Estimates, from a fitted model

ML-estimated band gap E_g [electron volts]:
ErTiZnAgS$_{5}$ 1.31
Ba0.2Ca0.8CN2 4.56
S0.92SnO0.08 1.15
SmYb$_{0.2}$Sc$_{0.8}$O$_{3}$ 3.92
Pb$_{0.9}$Ca$_{0.1}$FI 2.87
Sr$_{2}$Ga$_{2}$Se$_{5}$ 2.44
VMo$_{0.94}$W$_{0.06}$O$_{5}$ 1.53
Ta$_{1.9}$P$_{0.1}$PtSe$_{7}$ 0.63
La$_{4}$AsClO$_{8}$ 4.67
K$_{0.92}$SmCs$_{0.08}$P$_{2}$S$_{7}$ 2.91
TlBiSb2Se6 0.82
CsMgTe$_{2}$ [I-4m2] 1.65
SnV2S3O3 0.96
Fe$_{0.96}$Co$_{0.04}$AsO$_{3}$ 2.24
In$_{0.186}$Ga$_{0.434}$Cu$_{0.675}$Ge$_{0.365}$S$_{2}$ 2.15
AgNa$_{2}$P 1.24
Ta$_{2}$PtS$_{6}$ 0.74
Sr5La0.12B2.88O9F 5.91
CoGe$_{0.8}$Ti$_{0.2}$F$_{6}$ 3.62
Cu3Bi6S9.4Se0.6I 0.71
CePrSe$_{3}$ 1.14
Cs$_{2}$SeBr$_{6}$ 2.19
SiS0.2Se1.8 [P-3m1] 2.09
Ag$_{3}$Sb$_{0.05}$As$_{0.95}$S$_{3}$ 2.05
Mg$_{2}$Ge$_{0.31}$C$_{0.69}$ 1.05
Cd$_{3}$WSe$_{2}$O$_{10}$ 4.07
CoI3 1.85
Ba$_{0.93}$Pb$_{0.07}$S 3.13
La$_{1.6}$Nd$_{6.4}$Sb$_{2}$S$_{15}$ 1.86
C3H5.64K0.36P3O2N3Cl4 4.78
LiSe2 1.50
Zn$_{5.4}$GaSn$_{0.6}$O$_{8}$ 3.00